Mg vacancy (Va_Mg) diffusion in orthorhombic MgBr2 (space group Pnma, #62) (ion charge: 2, path: the easiest) was studied in ML-HSE06 on a learned potential's paths, where its diffusion barrier equals 0.6 eV.
Within ML-r²SCAN on a learned potential's paths, Cd vacancy (Va_Cd) diffusion in cubic CdGa2O4 (space group Fd-3m, #227) (ion charge: 2, path: the easiest) is found to have a diffusion barrier of 0.6 eV.
Pd vacancy (Va_Pd) diffusion in orthorhombic Bi2PdO5 (space group Pnma, #62) (ion charge: 2, path: the easiest) was studied in ML-r²SCAN on a learned potential's paths, where its diffusion barrier equals 2.2 eV.
Within ML-HSE06 on a learned potential's paths, Mg vacancy (Va_Mg) diffusion in tetragonal MgGeP2 (space group I-42d, #122) (ion charge: 2, path: the easiest) is found to have a diffusion barrier of 0.6 eV.
Within ML-HSE06 on a learned potential's paths, Ag vacancy (Va_Ag) diffusion in monoclinic Ag2B2SeO3 (space group C2, #5) (ion charge: 1, path: the easiest) is found to have a diffusion barrier of 0.1 eV.
Within ML-HSE06 on a learned potential's paths, Sb vacancy (Va_Sb) diffusion in monoclinic NaSbSe2S3 (space group Cm, #8) (ion charge: 1, path: the easiest) is found to have a diffusion barrier of 0.8 eV.
Within ML-r²SCAN on a learned potential's paths, La interstitial migration in monoclinic La3YSc4O12 (space group Pm, #6) (ion charge: 2, path: the easiest) is found to have a diffusion barrier of 1.1 eV.
Within ML-r²SCAN+rVV10 on a learned potential's paths, Ba interstitial migration in tetragonal BaS2 (space group I4/mcm, #140) (ion charge: 2, path: the easiest) is found to have a diffusion barrier of 0.3 eV.
Hg vacancy (Va_Hg) diffusion in orthorhombic Ga3Hg4TeC4 (space group Pmma, #51) (path: the easiest) was studied in ML-r²SCAN on a learned potential's paths, where its diffusion barrier equals 0.5 eV.
Ni migration by the vacancy mechanism in Mn2NiRh5 (space group Pbam) (path: the easiest) was studied in ML-r²SCAN on a learned potential's paths, where its diffusion barrier equals 1.5 eV.
Nb vacancy (Va_Nb) diffusion in monoclinic Ba2Mg2TaNbO9 (space group C2/c, #15) (ion charge: 3, path: the easiest) was studied in ML-r²SCAN on a learned potential's paths, where its diffusion barrier equals 3.2 eV.
B vacancy (Va_B) diffusion in rhombohedral ZnGe(BO3)2 (space group R-3, #148) (ion charge: 3, path: the easiest) was studied in ML-HSE06 on a learned potential's paths, where its diffusion barrier equals 2.0 eV.
As vacancy (Va_As) diffusion in triclinic Zn7PbGe8As16 (space group P1, #1) (ion charge: 2, path: the easiest) was studied in ML-HSE06 on a learned potential's paths, where its diffusion barrier equals 1.1 eV.
Zn vacancy (Va_Zn) diffusion in trigonal FeZnGa (space group P-3m1, #164) (path: the easiest) was studied in ML-r²SCAN on a learned potential's paths, where its diffusion barrier equals 0.5 eV.
Mg interstitial migration in orthorhombic BiMg2O2(PO4) (space group Pnma, #62) (ion charge: 2, path: the easiest) was studied in ML-r²SCAN on a learned potential's paths, where its diffusion barrier equals 0.8 eV.
O vacancy (Va_O) diffusion in monoclinic NaMnO2 (space group P2_1/c, #14) (ion charge: -2, path: the easiest) was studied in ML-r²SCAN+U on a learned potential's paths, where its diffusion barrier equals 0.9 eV.
Within ML-r²SCAN+U on a learned potential's paths, Pu interstitial migration in monoclinic PuVF3 (space group P2_1/c, #14) (ion charge: 3, path: the easiest) is found to have a diffusion barrier of 1.5 eV.
Within ML-r²SCAN on a learned potential's paths, Al interstitial migration in tetragonal AlAs (space group I-42d, #122) (ion charge: 3, path: the easiest) is found to have a diffusion barrier of 1.0 eV.
Vanadium vacancy (Va_V) diffusion in cubic V3Ge (space group Pm-3m, #221) (path: the easiest) was studied in ML-r²SCAN on a learned potential's paths, where its diffusion barrier equals 0.7 eV.
O vacancy (Va_O) diffusion in cubic Gd2O3 (space group Ia-3, #206) (ion charge: -2, path: the easiest) was studied in ML-r²SCAN on a learned potential's paths, where its diffusion barrier equals 0.9 eV.
Si interstitial migration in monoclinic SiGe2 (space group P2_1/c, #14) (path: the easiest) was studied in ML-r²SCAN on a learned potential's paths, where its diffusion barrier equals 0.5 eV.
Within ML-r²SCAN on a learned potential's paths, Nb vacancy (Va_Nb) diffusion in tetragonal Nb5Si3 (space group I4/mcm, #140) (path: the easiest) is found to have a diffusion barrier of 1.2 eV.
Ti interstitial migration in cubic TiPtSn (space group F-43m, #216) (path: the easiest) was studied in ML-r²SCAN on a learned potential's paths, where its diffusion barrier equals 1.7 eV.
Within ML-HSE06 on a learned potential's paths, O vacancy (Va_O) diffusion in rhombohedral In3ScO6 (space group R-3, #148) (ion charge: -2, path: the easiest) is found to have a diffusion barrier of 0.9 eV.